Throughout this document, values are a machine-learned model's estimates of what the named functional would produce, not calculations or measurements. Some random noise has been added.

In this work, the relaxed separation work (lower of the values for leaving the impurity on the film or on the substrate) for the Rh(001)/In2O3(110) (bixbyite structure) interface with O at a dose of 5.5e14 cm^-2 (remark: this method failed a lab check: a work of adhesion's change between two substrates) at the surrogate r2SCAN+rVV10 level is about 1.3 J/m².
Evaluating the pair binding energy (neutral defects, energy released on pairing) for Cr on Ge's site next to Nb on Ge's site in diamond-cubic Ge (Fd-3m) with surrogate HSE06 gives 2.0 eV.
For a system consisting of an interface between LaSi and Ge(110) containing the Ga_Ge substitutional defect (remark: an idealized interface), the surrogate r2SCAN segregation energy (minimum dopant energy over interface sites minus its energy within the semiconductor) is about -0.1 eV.
For reference, the surrogate r2SCAN interfacial work of separation (both surfaces relaxed, impurity retained by the one that binds it more strongly) for the Cu(001)/ZrO2-terminated BaZrO3(001) (cubic perovskite type) junction incorporating 1.4e15 B atoms per square centimetre (remark: not checked against measurements) is 1.2 J/m².
With the surrogate r2SCAN functional, the interfacial work of separation (both surfaces relaxed, impurity retained by the one that binds it more strongly) for the Cr(110)/WB(112) (α-MoB type) boundary decorated with N at 5.2 atoms per nm² (remark: not checked against measurements) works out to 3.0 J/m².
With surrogate r2SCAN, the best-site segregation energy (interface minus semiconductor interior) for Sn substituting for Si at the junction of NiGe and Si(111) (remark: an idealized interface) is -0.38 eV.
Turning to Ta2C(01-11) (anti-CdI2 type) covered first with an amount of C equivalent to 1/4 ML and then with TiN(001) (remark: not checked against measurements), the surrogate r2SCAN relaxed adhesion energy (work per area to split the interface, minimized over which surface keeps the impurity) amounts to 1.04 J/m².
Evaluating the work of adhesion (energy per area to part the interface into relaxed surfaces, leaving the impurity where the energy is lower) for a layer of Sb(0001) on a substrate of W2C(111) (ζ-Fe2N type) with Zr at an areal density of 5.4 nm^-2 sandwiched between them (remark: not checked against measurements) with surrogate r2SCAN gives 2.6 J/m².
With exchange and correlation described by surrogate r2SCAN+rVV10, the interfacial work of separation (both surfaces relaxed, impurity retained by the one that binds it more strongly) for Sn(100) on ZrN(001) (rock salt type) with 9.5 Mn atoms per square nanometre where the two meet (remark: this method has passed no lab check, and failed one on pairs that react) is 3.0 J/m².
The surrogate r2SCAN functional places the segregation energy (dopant energy at the best interface site minus that inside the semiconductor) for Au2Ga on Si(110) with a single Mg atom replacing Si at the interface (remark: an idealized interface) at -2.0 eV.
Our surrogate HSE06 estimate of the binding energy (positive if they attract) (between neutral defects) for the sulfur–hydrogen complex (S(i)–H(i)) in 3C-SiC is 2.1 eV.
For a pair made of Na at the Si position and interstitial Ru in zinc-blende Si0.5Ge0.5 (ordered alloy), we find the surrogate HSE06 binding energy (positive if they attract) (between neutral defects) to be 2.6 eV.
For a W(Ge)-Ni(i) pair in zinc-blende SiGe (ordered arrangement of the alloy atoms), the binding energy E_b (positive = bound) for neutral pair from neutral constituents at the surrogate HSE06 level of theory is about 2.56 eV.
The work of adhesion (energy per area to part the interface into relaxed surfaces, leaving the impurity where the energy is lower) obtained with surrogate r2SCAN for the Cu(111)/HfN(001) (rock salt type) interface with S at 2.9 atoms per nm² (remark: not checked against measurements) is 1.2 J/m².
Note that the surrogate r2SCAN segregation energy (final minus initial energy as the dopant leaves the semiconductor interior for the best interface site) for the S_i defect at the interface of VSi2 on Ge(100) (remark: an idealized interface) is -2.73 eV.
[surrogate r2SCAN+rVV10] The relaxed separation work (lower of the values for leaving the impurity on the film or on the substrate) for WC-terminated W2C(110) (ζ-Fe2N type) covered first with 1.1e15 Cl atoms per square centimetre and then with TiN(001) (remark: this method has passed no lab check, and failed one on pairs that react) is about 1.80 J/m².
